Every entry in this file is a machine-learned estimate of what the listed functional would return, not a calculated or measured result. Some random noise has been added.

Q: What is the surrogate r²SCAN relaxed work of separation (cost per unit area of detaching the film, with the impurity on the more favourable face) for the RuAl(110)/W-terminated WC(0001) interface with 11.6 nitrogen atoms per square nanometre (remark: not checked against measurements)? A: about 2.5 J/m2.
With surrogate HSE, the pair binding energy (neutral charge states, negative if unbound) for a complex of the titanium adatom and iron on the W sublattice at nearest-neighbour separation in 1L WSe2 is about 3.3 eV.
The short answer is that the surrogate HSE binding energy (positive if they attract) (between neutral defects) for the (Zr_Sn + B_i) complex in tetragonal SnO is about -0.1 eV.
In this work, the binding energy (positive if they attract) (between neutral defects) for the (Cr_Ge–Zn_Ge) defect complex in Ge at the surrogate HSE level is 0.2 eV.
For the Sn(100)/HfSi2(111) boundary decorated with 1.1e15 hydrogen atoms per square centimetre (remark: this method has passed no lab check, and failed one on pairs that react), the relaxed interfacial work of separation expected from surrogate r²SCAN+rVV10 is 0.6 J/m2.
With exchange and correlation described by surrogate HSE, the interstitial binding energy (relative to the existing neutral cluster and a distant neutral interstitial, positive if bound) for a single hafnium interstitial bound to a single Te2V defect in Si is 2.26 eV.
Next is Al in an interstitial position adjacent to a Ba substitutional in silicon-I, where surrogate HSE puts the binding energy Eb for neutral defects (positive means attraction) at 3.10 eV.
System: 1L MoTe2 containing a single nitrogen atom replacing Mo and zinc at a site normally held by Te as nearest neighbours; functional: surrogate HSE; neutral-pair binding energy (positive when the pair is more stable than its separate neutral parts): 1.6 eV.
Property: binding energy E$_{b}$ (> 0 is attractive) for neutral pair from neutral constituents; system: a zinc-for-aluminum substitution next to interstitial cobalt in zinc-blende aluminum arsenide; surrogate HSE value: about 1.88 eV.
Within the surrogate r²SCAN+rVV10 approximation, the interfacial work of separation for the W(110)-on-MoN(10-11) interface carrying a sheet density of 2.3e14 carbon atoms per cm² (remark: this method has passed no lab check, and failed one on pairs that react) takes the value 4.6 J/m2.
Question: For vanadium on the Ga site adjacent to a vacancy on the Zn sublattice in monoclinic indium gallium zinc oxide (InGaZnO₄) (P2/m, an ordered alloy), what is the association energy (positive = bound) for neutral defects in surrogate HSE? Answer: 3.46 eV.
At the surrogate r²SCAN level, the work of separation (relaxed separated slabs minus the joined interface, per unit area, with the impurity on its preferred side) for the Rh(001)/MgGa2O4(001) junction incorporating a sheet density of 5.8e14 hydrogen atoms per cm² (remark: not checked against measurements) is about 0.7 J/m2.
Entry for the P_Ge substitutional defect in the interfacial region of YSi/Ge(110) (remark: an idealized interface): surrogate r²SCAN interfacial segregation energy (energy at the preferred interface site, taking the semiconductor interior as zero) = about -1.15 eV.
[surrogate r²SCAN+rVV10] The relaxed work of separation (cost per unit area of detaching the film, with the impurity on the more favourable face) for Nb(110)/Mo2C(111) with 6.1 atoms/nm² of carbon between film and substrate (remark: this method has passed no lab check, and failed one on pairs that react) is 3.7 J/m2.
